Surrogate-model predictions for possibly hypothetical materials (not simulated directly).

Formula & Symmetry & Case & Method & Remark & Result \\
\hline
CaY2O4 & Fd-3m & interstitial H & an ML model of the study of a defect (r²SCAN, against HSE06's band edges) & further charges may be stable & defect formation energy for a midgap Fermi level, minimized over the allowed atomic chemical potentials 1.08 eV \\
Ir1 Nb3 S8 & C2/m & - & ML-r²SCAN+rVV10 & - & bulk modulus B 46.1 GPa \\
La0.5Y0.5InO3/BaSnO3 heterojunction, strained to SrTiO3 (001) & - & - & an ML model of a dielectric-dependent hybrid with spin–orbit coupling & this method failed a lab check & valence-band offset (La0.5Y0.5InO3 minus BaSnO3) 0.86 eV \\
Td-WTe2/single-layer α-In2Se3 (octahedral In down) contact & - & - & ML-r²SCAN+rVV10 & - & unrelaxed work of separation W_sep 0.27 J m⁻² \\
Ag1 Al1 S3 Zn1 & I-42d & - & ML-r²SCAN+rVV10 & - & modulus of elasticity in shear 24.2 GPa \\
bismuth diselenide & C2/m & substitutional iodine on the selenium site & ML-hybrid DFT (HSE06) & further charges may be stable & ε(+1/0) − E_v 1.07 eV \\
lanthanum tellurium aluminum oxide glass (La0.59Te0.31Al0.1O1.655) & - & - & ML-r²SCAN+rVV10 & a learned potential made the glass & Young's modulus 62 GPa \\
In1 Na1 Se2 & R-3m & substitutional fluorine on the selenium site & an ML model of the study of a defect (r²SCAN+rVV10, against HSE06's band edges, with one trapped carrier's self-interaction removed) & further charges may be stable & defect formation energy for a midgap Fermi level, minimized over the allowed atomic chemical potentials 0.38 eV \\
Hf3Sc & P63/mmc & - & ML-DFT (r2SCAN) & - & estimated E_gap 0.00 eV \\
Ba1 Br6 Pa1 & C2/m & - & ML-r²SCAN+rVV10 & - & hole eff. mass 44 m₀ \\
La1 Se3 Y1 (010) & Ibca & - & ML-DFT (r2SCAN) & - & surface energy per unit area 0.51 J m⁻² \\
Zr3Au on an a-Al2O3 substrate, interfacial oxygen 4.5 nm⁻² & - & - & ML-DFT (r2SCAN) & a learned potential made the glass; this method failed a lab check & effective work function 3.73 eV \\
Ag1 Se2 Te1 & I4mm & - & ML-DFT (r2SCAN) & - & modulus of elasticity in shear 17.5 GPa \\
LaGaO3/Sr0.5Pb0.5HfO3 heterojunction, strained to La0.5Bi0.5Ga0.25Sc0.75O3 (001) & - & - & an ML model of a dielectric-dependent hybrid with spin–orbit coupling & this method failed a lab check & conduction-band offset (Sr0.5Pb0.5HfO3 minus LaGaO3) -0.65 eV \\
zirconium barium gallium oxide glass (Zr0.54Ba0.25Ga0.21O1.645) & - & - & ML-r²SCAN+rVV10 & a learned potential made the glass & Young's modulus 88 GPa \\
zirconium trisulfide & Cmcm & substitutional nitrogen on the sulfur site, growth conditions most conducive to defect formation & ML-r²SCAN+rVV10 with HSE06 band edges & further charges may be stable & formation energy (E_F = E_g/2) 2.53 eV \\